Estimates from a network trained on simulations (not simulated directly)

According to ML-r2SCAN and r2SCAN+rVV10, bismuthyl bromide (space group Pnma, #62) has a high-frequency dielectric constant of 5.70.